Calculated results with some random noise added

According to approximate HSE06, N substituting for B paired with a B vacancy in h-BN (P63/mmc) (remark: v_B can rearrange into a lower defect) has a stabilization energy of the pair in N_B(+1) + v_B(0) → N_B–v_B(+1) of 3.3 eV.
At the approximate HSE06 level, B on Ga's site next to Cd on Ga's site in wurtzite GaN shows a binding energy for all-neutral constituents of 0.58 eV.
According to approximate HSE06, the 1NN complex of Al occupying one Hf site with Sn on the Hf sublattice in monoclinic HfO2 (P21/c) has a binding energy of the pair in charge state 0 of 0 eV.
At the approximate HSE06 level, substitutional fluorine on the sulfur sublattice next to selenium in place of one sulfur atom in 2H-MoS2 (remark: F_S–Se_S(-1) has its parts in two layers) shows a binding energy (attraction positive) for F_S(-1) + Se_S(0) → F_S–Se_S(-1) of 0.19 eV.
According to approximate HSE06, Cl on O's site next to Cl on O's site in alpha-Al2O3 (R-3c) has a Fermi-level-dependent binding energy at the valence band's top of 0.18 eV.
At the approximate HSE06 level, a complex of C at an O site and Ti substituting for Hf in HfZrO4 (Pc) (an ordered alloy) shows a fixed-charge binding energy for C_O(-2) + Ti_Hf(0) → C_O–Ti_Hf(-2) of 0.95 eV.
At the approximate HSE06 level, the first-neighbour pair formed by the Si vacancy and the Ge_Si substitutional defect in low quartz (SiO2) (remark: Ge_Si–v_Si can rearrange into a lower defect) shows a binding energy in the neutral charge state of 1.02 eV.
At the approximate HSE06 level, substitutional Ga on the As sublattice beside an As_Ga substitution in zinc-blende GaAs (F-43m) shows a binding energy for E_F pinned at the conduction band's bottom of 1.66 eV.